Fe7GaZr2BaN5 (space group R3m, no. 160) by ML-r2SCAN => plasma frequency 1.56 eV
HfTiO4 (space group P-1), Nb on Hf's site, in the growth that favours it most by ML-r2SCAN with HSE06 band edges (remark: further charges may be stable) => formation energy with Fermi level in mid gap -0.16 eV
ZrFSb2 (space group P4/nmm, no. 129) by ML-PBEsol with spin–orbit coupling => resistivity at 300 K 34.2 μΩ cm
SnGaLaSrO6 (11-1) (space group P21, no. 4) by ML-r2SCAN+rVV10 => ionization potential 5.76 eV
(Cs,Sr)O_x-inserted amorphous SiO2/HfO2 (inserted cations: 50% Cs, 50% Sr) by ML-r2SCAN (remark: a learned potential made the glass; this method failed a lab check; the HfO2 is largely crystalline) => threshold shift -1.793 V
Zn31.9Sn10.2In2.2O55.7 glass by ML-r2SCAN+rVV10 (remark: a learned potential made the glass) => density 6.03 g/cm³
Zn2NpThSi2 (space group P4/mmm, no. 123) by ML-r2SCAN => plasma frequency 2.61 eV
PtIn2(111) (Fm-3m)/KMgF3(100) (Pm-3m) by ML-r2SCAN+rVV10 (remark: this method failed a lab check) => work of separation 0.40 J/m²